Output of a DFT surrogate for known or invented materials (not calculations).

ML-r²SCAN predicts that Bi1 Mg6 Zr1 (Amm2, no. 38) has a Drude plasma frequency of 3.37 eV.

ML-r²SCAN predicts that C1 Ta1 Ti1 (P2/m, no. 10) has a Drude plasma frequency of 3.96 eV.

ML-r²SCAN predicts that Au3 Si1 Y2 (Fmmm, no. 69) has a Drude plasma frequency of 3.77 eV.

ML-r²SCAN predicts that Zr2Ti3Hg2 (R3m) has a Drude plasma frequency of 1.77 eV.

ML-r²SCAN gives Ge2 Si2 Te3 (R-3m, no. 166) a Drude plasma frequency of 2.35 eV.

ML-r²SCAN gives Sc8IrSn2 (C2/m) a Drude plasma frequency of 1.51 eV.

ML-r²SCAN predicts that Cr3 Ir5 Ni5 Rh5 Zn2 (P2, no. 3) has a Drude plasma frequency of 3.16 eV.

ML-r²SCAN gives Ca2 Co3 Si1 (P6_3/mmc, no. 194) a Drude plasma frequency of 2.45 eV.

ML-r²SCAN gives Ho8 Ir1 Mg4 Rh7 Sn12 (R-3m, no. 166) a Drude plasma frequency of 2.80 eV.

ML-r²SCAN gives Mg1 Ni1 Pt1 (Pnma, no. 62) a Drude plasma frequency of 3.70 eV.

ML-r²SCAN gives Al1 Pd1 Rh1 Si1 (F-43m, no. 216) a Drude plasma frequency of 6.63 eV.

ML-r²SCAN gives Ru2 V1 Zn1 (Fm-3m, no. 225) a Drude plasma frequency of 4.72 eV.